Estimates for ideal, clean interfaces

- Nb3B4(001) (Immm) deposited on GaSe(0001) (P-6m2): ML-predicted r²SCAN+rVV10 (remark: this method failed a lab check: work of separation) ideal work of separation 1.2 J/m^2
- MoC(10-10) (P-6m2) deposited on SrCaGe(100) (Pnma): ML-predicted r²SCAN+rVV10 (remark: this method failed a lab check: work of separation) ideal work of separation 1.4 J/m^2
- YZn(100) (Pm-3m) deposited on LaRh2(100) (Fd-3m): ML-predicted r²SCAN+rVV10 ideal work of separation 3.5 J/m^2
- CaH2(001) (Pnma) deposited on AlN(10-10) (P6_3mc): ML-predicted r²SCAN+rVV10 ideal work of separation 1.6 J/m^2
- BaHBr(001) (P4/nmm) deposited on HoAuSn(110) (F-43m): ML-predicted r²SCAN+rVV10 ideal work of separation 0.6 J/m^2
- Sr(111) on NiGe(111) (MnP structure): ML-predicted r²SCAN+rVV10 (remark: this method has passed no lab check, and failed one on pairs that react) ideal work of separation 1.9 J/m^2
- P-31m BaSb2O6(10-12) on P-31m SrSb2O6(10-12): ML-predicted r²SCAN+rVV10 ideal work of separation 2.8 J/m^2
- CaSb2O6(10-11) (P-31m) deposited on ZrO2(110) (Fm-3m): ML-predicted r²SCAN+rVV10 ideal work of separation 1.9 J/m^2
- I4/mcm Cr5B3(112) on Cmcm YSi(010): ML-predicted r²SCAN+rVV10 ideal work of separation 3 J/m^2
- TiB(001) (Pnma) deposited on NaRhO2(10-14) (R-3m): ML-predicted r²SCAN+rVV10 (remark: this method failed a lab check: work of separation) ideal work of separation 4.1 J/m^2
- Fm-3m Au(111) on R-3m RbLuSe2(10-14): ML-predicted r²SCAN+rVV10 (remark: this method failed a lab check: work of separation) ideal work of separation 0.8 J/m^2
- Cu3Al(001) (Pmmn) deposited on Ag(111) (Fm-3m): ML-predicted r²SCAN+rVV10 ideal work of separation 2.4 J/m^2